Compound & Space group & Theory & Result \\
\hline
Zn6Ni3Te18Au2 & C2/m & ML-r²SCAN+rVV10 & N(EF) 0.36 per eV per atom \\
Ca3Pt8Sb & R3m & ML-r2SCAN & N(EF) with SOC 0.52 per eV per atom \\
Pd2AgAl3 & P4/mmm & ML-r2SCAN & energy of cohesion 4.2 eV/atom \\
FrK2CaCl5 & R3 & ML-r²SCAN+rVV10 & splitting of the top two valence bands 0.00 eV \\
RhSbF8 & P21/m & ML-r²SCAN+rVV10 & atomisation energy per atom including spin-orbit effects 3.7 eV/atom \\
La2ZnCoGe4 & Amm2 & ML-r2SCAN & energy of cohesion 4.3 eV/atom \\
BaLa3Ag2 & C2/m & ML-r2SCAN & ωp,min 1.7 eV \\
HfCo5Zn3 & P-3m1 & ML-r2SCAN & S-wave velocity VS 2.4 km s⁻¹ \\
Cd4In5Bi & Pmmm & ML-r2SCAN & Q_LSP (−ε′/ε″) at 633 nm 1.6 \\
RbCsCaCl4 & I4mm & ML-r²SCAN+rVV10 & effective hole mass for density of states calculations 9 m_e \\
TiV6CoO12 & I41/amd & ML-r²SCAN+U shifted to the HSE06 gap & estimated onset energy in excess of the band gap Eg 0.08 eV \\
HgMgTe2 & Pna21 & ML-r²SCAN+rVV10 & magnetic moment 0.00 μB per atom \\